formula  symmetry  system  method  remark  result
InGaAs (In content 81.25%)/In0.25Al0.5625Ga0.1875As0.25Sb0.75 heterojunction, (001) orientation, at the in-plane lattice constant of InP  -  -  ML-HSE06 + SOC  this method failed a lab check  hole barrier from the first layer into the second -0.43 eV
Pr6Ga11NbO28  C2  (10-1) surface  ML-r2SCAN  -  surface energy 1.25 J/m2
MnZn3La  #107  -  ML-r2SCAN  -  estimated band gap 0.00 eV
InBaNaTeO6  #188  -  ML-HSE06  -  estimated band gap 3.94 eV
Hg2AuTe2F2  P-4m2  -  ML-r2SCAN+rVV10  -  shear modulus 9.5 GPa
Ag2CdGeTe2Zn2  P21/m  -  ML-r2SCAN+rVV10  -  bulk modulus 56 GPa
melt-quenched amorphous (CaO)0.5(SiO2)0.31(B2O3)0.119(Al2O3)0.071  -  -  ML-r2SCAN+rVV10  a learned potential made the glass  density 2.72 g/cm³
Y3B2Si  #63  (010) facet  ML-RPBE  -  adsorption energy of N by RPBE -1.63 eV